Rough figures, taken from calculations and perturbed at random

We ran approximate HSE06 on La on Hf's site next to S on O's site in monoclinic HfO2 (P21/c) (remark: a level of La_Hf–S_O may be missing) and found that its binding energy (positive if they attract) (between neutral defects) is 1.41 eV.